{"formula": "Cu2MgSiS4", "sg": "#31", "case": "O-for-S substitution (O_S)", "xc": "ML-r²SCAN with HSE06 band edges", "remark": "further charges may be stable", "transition level above valence band (0/-1) [eV]": 2.8}
{"formula": "CaSiP2", "sg": "#122", "case": "Si-on-P antisite defect (Si_P)", "xc": "ML-HSE06 hybrid DFT", "remark": "further charges may be stable", "transition level above valence band (0/-1) [eV]": 0.9}
{"formula": "GaAl3N4", "sg": "Cm", "case": "Si on Al's site", "xc": "ML-r²SCAN with HSE06 band edges", "remark": "further charges may be stable", "transition level above valence band (0/-1) [eV]": 4.9}
{"formula": "strontium orthosilicate (Sr2SiO4)", "sg": "#14", "case": "Pd-for-Si substitution (Pd_Si)", "xc": "ML-r²SCAN with HSE06 band edges", "remark": "further charges may be stable", "transition level above valence band (0/-1) [eV]": 2.9}